ML-r²SCAN predicts that amorphous 50In2O3–27.9WO3–13.9Ga2O3–8.2SnO2 (mol%) (remark: a learned potential made the glass) has a static dielectric constant of 15.6.
ML-r²SCAN+rVV10 gives Fddd TiGe2(111) on R-3m MgCN2(01-12) (remark: this method failed a lab check) a work of separation of 0.38 J/m².
ML-r²SCAN+rVV10 predicts that amorphous Sn13Se73S14 (remark: a learned potential made the glass) has a density of 4.16 g/cm³.
ML-r²SCAN with HSE06 band edges gives a TaRh3 contact to ZnO (0001) (remark: this method failed a lab check) an electron barrier of -0.32 eV.
ML-r²SCAN+rVV10 gives a film of Rh (001) on BaO-terminated cubic perovskite-type BaSnO3 (001) (remark: this method failed a lab check) a work of separation of 1.02 J/m².
an ML model of a learned potential gives amorphous Si65Ta29La6 oxide a density of 3.85 g/cm³.
ML-r²SCAN+rVV10 gives bilayer TaTe4Br (remark: this method failed a lab check) a work of separation of 0.300 J/m².
ML-r²SCAN+rVV10 predicts that the (100) surface plane of Mo3Ca2N (space group No. 213) has a surface energy of 1.51 J/m².
ML-HSE gives a native Lu interstitial (Lu_i) in Lu2ZrSe5 (space group No. 63) (remark: further charges may be stable) a transition level above valence band (0/-1) of 2.25 eV.
ML-r²SCAN predicts that a PdNb gate on a-HfO2 (remark: a learned potential made the glass; this method failed a lab check) has an effective work function of 4.06 eV.
ML-HSE predicts that the (100) surface of CaB3N4H (space group P21/c) (from the bulk band edges) has an ionization energy of 4.18 eV.
ML-r²SCAN with HSE06 band edges predicts that Y3Si5 on AlGaN2(10-10) (remark: this method failed a lab check) has an electron barrier of 1.54 eV.
ML-r²SCAN gives SrTeO4 (space group No. 14) (remark: without LO-TO splitting) a highest zone-center phonon of 792 cm⁻¹.
ML-r²SCAN gives ScAg on 4H-SiC(000-1) an interface energy of 1.16 J/m².
ML-r²SCAN gives MgPd2Te (space group P4/mmm) an estimated band gap of 0.00 eV.
ML-r²SCAN with HSE06 band edges gives a NbCo2Ga contact to AlN (000-1) (remark: this method failed a lab check) an electron barrier of 2.54 eV.